In place of calculations or measurements, all entries below give a machine-learned model's estimate of what the named method would yield. Some random noise has been added.

Estimated HSE06 predicts the pairing energy (neutral defects, energy cost of separating the pair) for substitutional Ru complexed with substitutional Y in Ge to be 1.5 eV.
We consider Au on Si's site next to Y on Si's site in diamond cubic Si (Fd-3m), for which the estimated HSE06 E_bind for neutral pair from neutral constituents (positive if bound) is 1.41 eV.
Checked the estimated HSE06 association energy (neutral pair from neutral constituents, positive = bound) for a C<sub>Ge</sub>-W<sub>Ge</sub> pair in diamond-cubic germanium (No. 227) and got 1.0 eV.
For reference, the estimated HSE06 binding energy of the complex (energy cost of separating the pair) for neutral defects for H on Ge's site next to Na on Ge's site in diamond-cubic Ge (Fd-3m) is about 2.24 eV.
The estimated HSE06 result for the interstitial-to-cluster binding energy of boron at an interstitial site attached to a vacant site bordered by four B in substitutional positions in diamond-cubic Ge (Fd-3m) (remark: all defects neutral) is 3.3 eV.
In the case of a vacancy decorated with two Zn and two B on adjacent substitutional sites in Ge, the total binding energy (energy released on assembling the neutral cluster from isolated neutral defects) from estimated HSE06 is 2.2 eV.
Estimated HSE06 puts the Eb for neutral defects (positive = bound) for a chromium–sulfur defect pair (Cr_i–S_i) in diamond-cubic Ge (Fd-3m) at about 0.9 eV.
For the Ge_Si-In_Si associate in Si, the estimated HSE06 association energy for neutral pair from neutral constituents (positive if bound) is about 0.5 eV.
The table lists the estimated HSE06 binding energy of the complex (neutral defects, positive if bound) for Va_Ge–Co_Ge in diamond-cubic Ge as about 1.3 eV.
Here the binding energy (positive if they attract) (between neutral defects) for the (Br_Si–W_i) defect complex in zinc blende SiGe (F-43m, ordered alloy structure) is given by estimated HSE06 as 1.68 eV.
For the binding energy (positive if they attract) (between neutral defects) for an Ag-on-Si substitution complexed with a Pd-on-Si substitution in zinc-blende Si0.5Ge0.5 (F-43m, an ordered alloy), the estimated HSE06 value is 0.0 eV.
If you need the incremental binding energy (separate cluster and interstitial minus the combined complex, all neutral) for a single tungsten interstitial added to a vacancy whose nearest neighbours include four Mg in elemental silicon-I, estimated HSE06 gives 2.4 eV.
Modelling a substitutional Se atom neighboring a substitutional Al atom in α-germanium with estimated HSE06, one finds that the binding energy (neutral defects, positive means attraction) is 1.6 eV.
In the estimated HSE06 description of the iron interstitial bound to the vacancy-centred Bi4V cluster in diamond-cubic Ge (No. 227), the interstitial trapping energy (energy before capture minus energy after, neutral charge states throughout) is 1.1 eV.
The binding energy (positive if they attract) (between neutral defects) that estimated HSE06 assigns to interstitial iron paired with a nitrogen dopant on a silicon site in zinc-blende Si$_{0.5}$Ge$_{0.5}$ (ordered alloy) is 2.13 eV.
